compound & space group & case & functional & migration energy [eV] \\
\hline
PuRh$_{2}$Li$_{3}$S$_{6}$ & C2/m, monoclinic & sulfur vacancy hopping, ion charge: -2, path: the easiest & ML-r²SCAN+rVV10 on a learned potential's paths & 1.13 \\